Surrogate-model predictions

We ran ML-predicted r²SCAN+rVV10 on ZrRu(110) with an AlB2-type YSi2(10-11) overlayer and found that its ideal work of separation (W_sep) is 3.1 J/m2.
We ran ML-predicted r²SCAN+rVV10 on ZrCl2(0001) with a Ba3MgNb2O9(01-11) overlayer and found that its ideal work of separation (W_sep) is 0.4 J/m2.